# Estimates from a network trained on simulations for known or invented materials (not simulated directly)

We ran ML-DD-RSH-CAM on interstitial H in KLiS in Pnma (remark: further charges may be stable) and found that its (-/0) level relative to the valence band maximum is 3.52 eV.
When the fcc copper (100)/cubic zirconia (111) interface is calculated with ML-r²SCAN+rVV10 with HSE06 band edges (remark: this method failed a lab check), the ΦBn is 1.19 eV.
We ran ML-DFT-r2SCAN on YPdZn3 intermetallic in No. 63 and found that its predicted band gap is 0.00 eV.
When a-Ti0.7Al0.19Y0.11O0.74N0.74 is calculated with ML-r²SCAN+rVV10 (remark: a learned potential made the glass), the energy of formation from the elements is -2.43 eV atom⁻¹.